Neural-network predictions for materials that may not exist:

Task: estimate the ML-DFT (r2SCAN) result for orthorhombic KNaTiO<sub>3</sub> (Cmcm).
Answer: hole mass 2.48 m_e

Task: estimate the ML-r2SCAN+rVV10 with HSE06 band edges result for single-layer PtSe<sub>2</sub> contacted by HfTe<sub>2</sub> (remark: this method failed a lab check).
Answer: electron barrier 0.80 eV